Machine-learning estimates for known or invented materials (not first-principles results)

At the ML-HSE level, rhombohedral F6 Ra1 Re1 in R3̄m shows a predicted E_gap of 4.18 eV.